Estimates from a network trained on simulations for known or invented materials

Compound; Space group; Functional; Minimum unscreened ħω_p over polarizations [eV]
ScAl3Ni5Rh; R-3m; ML-DFT (r2SCAN); 3.6
GaHfTe; Ima2; ML-DFT (r2SCAN); 2.1
Au₂BaGa₂; P2₁/m; ML-DFT (r2SCAN); 3.0
Cu₂Hf₂Ti; C2/c; ML-DFT (r2SCAN); 2.2
Y3BBi; Pm-3m; ML-r2SCAN+rVV10; 3.3
Co₄LaY₃; I4/mmm; ML-DFT (r2SCAN); 3.1
Ca3Au4Al2; C2/m; ML-DFT (r2SCAN); 3.1
Ba2InGaP; P21/m; ML-r2SCAN+rVV10; 0.6